Estimates for ideal, clean interfaces

ML-estimated r2SCAN+rVV10 predicts that Ta₂AlC(0001) (P6₃/mmc) deposited on As₂Te₃(100) (C2/m) (remark: this method failed a lab check: work of separation) has a work of separation of 3.01 J m⁻². ML-estimated r2SCAN+rVV10 predicts that Sc₃InN(110) (Pm3̄m) deposited on RbCaF₃(110) (Pm3̄m) (remark: this method failed a lab check: work of separation) has a work of separation of 1.2 J m⁻².